Estimated by a model fitted to DFT

Q: What does ML-estimated DFT-HSE06 give for Sc incorporated on the Hf sublattice neighboring Ta incorporated on the Hf sublattice in monoclinic hafnium dioxide?
A: The E$_{b}$ for Sc$_{Hf}^{-}$ + Ta$_{Hf}^{0}$ → (Sc$_{Hf}$–Ta$_{Hf}$)$^{-}$ (isolated defects minus complex) is 0.06 eV.

Task: estimate the ML-predicted DFT-HSE06 result for Ga incorporated on the C sublattice neighboring Ge incorporated on the C sublattice in 4H-carborundum [P6$_{3}$mc].
Answer: E$_{b}$ for neutral defects (isolated defects minus complex) 0.12 eV